| compound | symmetry | system | theory | WF [eV] |
|---|---|---|---|---|
| Sc2SbN | R-3m, No. 166 | (10-14) surface plane | ML-r²SCAN | 3.78 |
| IrCa3Ge3 | Cmcm, No. 63 | (011) surface plane | ML-r²SCAN | 2.77 |
| ThLuGe2 | Cmcm, No. 63 | (010) surface plane | ML-r²SCAN | 2.96 |
| Au3Ru2Ge3 | P4/mmm | (104) surface | ML-r²SCAN | 4.82 |
| Sc3Y | Pm-3m, No. 221 | (221) surface plane | ML-r²SCAN | 3.22 |
| Ni2BaAs2 | P4/nmm, No. 129 | (102) surface plane | ML-r²SCAN | 3.48 |
| Nb6Mo | C2/m | (001) surface | ML-GGA-PBEsol | 3.91 |
| SnCu6Ni | Pmma, No. 51 | (011) surface plane | ML-r²SCAN | 4.52 |
| CoMo2 | P-31m, No. 162 | (0001) surface plane | ML-r²SCAN | 4.35 |
| VZrCuS4 | Pmma, No. 51 | (201) surface plane | ML-r²SCAN | 5.19 |
| Sc4GaS3 | P63/mmc | (10-10) surface | ML-r²SCAN | 3.22 |
| GaV23Ta4C8 | P4mm, No. 99 | (100) surface plane | ML-r²SCAN | 4.13 |